Pt31GeS32 (Amm2), Ca on Pt's site
functional: ML-r²SCAN with HSE06 band edges
remark: further charges may be stable
(0/−1) thermodynamic transition level above the valence band edge: 1.22 eV

Na6HoB3O9 (P21/c), Vac_{O}
functional: ML-r²SCAN with HSE06 band edges
remark: further charges may be stable; 4f levels left out
(0/−1) thermodynamic transition level above the valence band edge: 5.55 eV

In3AsTe3 (Cm), Vac_{In}
functional: ML-r²SCAN with HSE06 band edges
remark: further charges may be stable
(0/−1) thermodynamic transition level above the valence band edge: 0.04 eV

SiS2 (P21/c), Al_{Si}
functional: ML-r²SCAN with HSE06 band edges
remark: further charges may be stable
(0/−1) thermodynamic transition level above the valence band edge: 1.08 eV

Cu4SiP8 (I41/a), C on P's site
functional: ML-DD-RSH-CAM
remark: further charges may be stable
(0/−1) thermodynamic transition level above the valence band edge: 0.16 eV

CdMgSe2 (P3m1), Zn_{Se}
functional: ML-r²SCAN+rVV10 with HSE06 band edges
remark: further charges may be stable
(0/−1) thermodynamic transition level above the valence band edge: 2.39 eV

La3CuSnSe7 (P63), Pt on La's site
functional: ML-DD-RSH-CAM
remark: further charges may be stable
(0/−1) thermodynamic transition level above the valence band edge: 0.70 eV

MgSO4·H2O (C2/c), N_{O}
functional: ML-HSE06
remark: further charges may be stable
(0/−1) thermodynamic transition level above the valence band edge: 2.58 eV